Calculated results with some random noise added

approximate HSE06 predicts that N on O's site next to Sn on Hf's site in monoclinic HfO2 (P21/c) (remark: some electrons of N_O–Sn_Hf(-3) may be the host's own) has a (−1/−3) CTL above the VBM of 5.33 eV.
approximate r²SCAN gives K migration by the interstitial mechanism in Ga2O3 (C2/m) (β-phase, charge +1) a migration barrier height along [0 1 0] of 0.31 eV.
approximate HSE06 predicts that C on O's site next to Hf on Al's site in α-Al2O3 (R-3c) has a binding energy Eb ((C_O-Hf_Al)^+2 from C_O^+1 + Hf_Al^+1, positive means attraction) of 0.04 eV.